Q: What does ML-r2SCAN with HSE06 band edges give for an O vacancy in BaSr(CO<sub>3</sub>)<sub>2</sub> (P2<sub>1</sub>/m) (remark: further charges may be stable)?
A: The (+/0) level's depth below the conduction band minimum is 4.19 eV.

Q: What does ML-DD-RSH-CAM give for a Mn-on-Mg antisite in CsMgMnSbO<sub>6</sub> (P-1) (remark: further charges may be stable)?
A: The (+/0) level's depth below the conduction band minimum is 1.79 eV.

Q: What does ML-r2SCAN with HSE06 band edges give for N on O's site in SrCa4O5 (C2/m) (remark: further charges may be stable)?
A: The (+/0) level's depth below the conduction band minimum is 4.13 eV.

Task: estimate the ML-DD-RSH-CAM result for interstitial O in BaSiO3 (P-1) (remark: further charges may be stable).
Answer: (+/0) level's depth below the conduction band minimum 6.07 eV

Task: estimate the ML-r2SCAN with HSE06 band edges result for P on Hg's site in Li2MgHgP2 (I-42d) (remark: further charges may be stable).
Answer: (+/0) level's depth below the conduction band minimum 0.57 eV

Q: What does ML-HSE06 give for Er incorporated on the Ba sublattice in Ba<sub>3</sub>SbN (P6<sub>3</sub>/mmc) (remark: further charges may be stable; 4f levels left out)?
A: The (+/0) level's depth below the conduction band minimum is 0.00 eV.

Task: estimate the ML-r2SCAN with HSE06 band edges result for Nb incorporated on the Sr sublattice in barium strontium oxide (Ba<sub>2</sub>SrO<sub>3</sub>) (Immm) (remark: further charges may be stable).
Answer: (+/0) level's depth below the conduction band minimum 0.27 eV

Q: What does ML-DD-RSH-CAM give for Zr incorporated on the In sublattice in Cu<sub>2</sub>InBSe<sub>4</sub> (I-4) (remark: further charges may be stable)?
A: The (+/0) level's depth below the conduction band minimum is 0.53 eV.

Q: What does ML-HSE06 give for N incorporated on the O sublattice in magnesium strontium oxide (Mg<sub>2</sub>SrO<sub>3</sub>) (Immm) (remark: further charges may be stable)?
A: The (+/0) level's depth below the conduction band minimum is 4.15 eV.

Task: estimate the ML-r2SCAN with HSE06 band edges result for a Li interstitial in magnesium telluride (MgTe) (F-43m) (remark: further charges may be stable).
Answer: (+/0) level's depth below the conduction band minimum 0.04 eV

Task: estimate the ML-r2SCAN with HSE06 band edges result for Br on Se's site in Hf2N2Se (P63/mmc) (remark: further charges may be stable).
Answer: (+/0) level's depth below the conduction band minimum 0.00 eV

Task: estimate the ML-r2SCAN+rVV10 with HSE06 band edges result for Sm incorporated on the Ca sublattice in Ca<sub>2</sub>GeSe<sub>4</sub> (Pnma) (remark: further charges may be stable; 4f levels left out).
Answer: (+/0) level's depth below the conduction band minimum 0.53 eV